Compound  Space group  System  Functional  Remark  Transition level above valence band (+1/0) [eV]
CaSb2O6  P-31m  Fe incorporated on the Sb sublattice  ML-HSE06  further charges may be stable  0.41
Ag2SFeO4  I-4  S antisite on the Ag site  ML-r²SCAN+rVV10 with HSE06 band edges  further charges may be stable  0.83